Surrogate-model predictions

A complex of a Ga atom occupying a Zr lattice site and an In atom occupying a Zr lattice site in monoclinic ZrO2 was studied in ML-HSE06, where its binding energy (positive if they attract) (Fermi level at the host's own trapped hole's level) equals 0.98 eV.
Within ML-predicted HSE06, W diffusing interstitially in Sc2O3 in Ia-3 (bixbyite, 2+ charge state) is found to have a migration barrier of 2.4 eV.